Surrogate-model predictions for possibly hypothetical materials:

* silver mercury hafnium selenide (Ag2HgHfSe4) in I-42m, at 300 K: ML-r2SCAN meta-GGA isotope-pure lattice thermal conductivity (LTC) 0.34 W/m·K
* KTlAg4Sb2S8 in P-1, at 300 K: ML-r2SCAN+rVV10 isotope-pure lattice thermal conductivity (LTC) 0.306 W/m·K
* Nd2Lu4Al2SiO14 in Fm-3m, at 300 K: ML-r2SCAN meta-GGA isotope-pure lattice thermal conductivity (LTC) 3.06 W/m·K
* Ni2GeSiN4 in P21, at 300 K: ML-r2SCAN meta-GGA isotope-pure lattice thermal conductivity (LTC) 33 W/m·K
* barium lutetium oxide (Ba2Lu2O5) in Ima2: ML-r2SCAN meta-GGA lattice contribution to the thermal conductivity at 300 K (directional average, single isotope per element, r2SCAN + BTE) 2.53 W/m·K
* Fr3CsY2BiSe3 in P1, temperature: 300: ML-r2SCAN meta-GGA lattice contribution to the thermal conductivity at 300 K (directional average, single isotope per element, r2SCAN + BTE) 0.38 W/m·K
* strontium hafnium selenide (SrHfSe3) in Pnma, temperature: 300: ML-r2SCAN+rVV10 lattice contribution to the thermal conductivity at 300 K (directional average, single isotope per element, r2SCAN + BTE) 1.71 W/m·K
* Sc2Si2O7 in P1, at 300 K: ML-r2SCAN meta-GGA isotope-pure lattice thermal conductivity (LTC) 6.1 W/m·K
* neodymium magnesium nickel oxide (Nd2MgNiO6) in P21/c, at 300 K: ML-r2SCAN+U isotope-pure lattice thermal conductivity (LTC) 6.3 W/m·K
* ordered Cs0.5Li1.5Te in C2/m, at 300 K: ML-r2SCAN+rVV10 isotope-pure lattice thermal conductivity (LTC) 1.14 W/m·K
* Cs2ZrAg2Po4 in C222: ML-r2SCAN+rVV10 lattice contribution to the thermal conductivity at 300 K (directional average, single isotope per element, r2SCAN + BTE) 0.52 W/m·K
* Al2CF2 in P-3m1, at 300 K: ML-r2SCAN+rVV10 isotope-pure lattice thermal conductivity (LTC) 18.1 W/m·K
* lanthanum zinc chromium oxide (La2ZnCrO6) in P-1, at 300 K: ML-r2SCAN+U isotope-pure lattice thermal conductivity (LTC) 2.79 W/m·K
* C9H7IN2O in P-1, at 300 K: ML-r2SCAN+rVV10 isotope-pure lattice thermal conductivity (LTC) 1.54 W/m·K
* LT-Mg2NiH4, at 300 K: ML-r2SCAN meta-GGA isotope-pure lattice thermal conductivity (LTC) 3.18 W/m·K
* Cs2CaSiSe4 in C2/c, temperature: 300: ML-r2SCAN+rVV10 lattice contribution to the thermal conductivity at 300 K (directional average, single isotope per element, r2SCAN + BTE) 0.40 W/m·K